Compound & Space group & Functional & Result \\
\hline
intermetallic Ba4Pd2Zn3 & C2/m & ML-r2SCAN & lowest plasmon energy ħω_pl 8 eV \\
V2WMg & P4/mmm & ML-r2SCAN & ρλ product along the best axis 18 ×10⁻¹⁶ Ω m² \\